Estimated by a model fitted to DFT

## β-silicon nitride (space group P63/m), hafnium-zirconium pair (Hf_Si–Zr_Si)
ML-HSE results
binding energy (positive if they attract) (Fermi level at the valence band's top): 0.06 eV

## ordered zinc-blende In0.5Ga0.5As, vacancy-mediated iodine diffusion on the arsenic sublattice, +1 charge state
estimated r²SCAN results
migration barrier: 2.62 eV

## anatase titanium dioxide (space group I41/amd), tungsten-yttrium pair (W_Ti–Y_Ti)
ML-HSE results
remark: shallow levels aren't counted
transition level below conduction band (+1/0): 0.36 eV

## polar orthorhombic hafnium oxide, gold hopping between interstitial positions, +1 charge state
surrogate r²SCAN results
migration barrier: 1.25 eV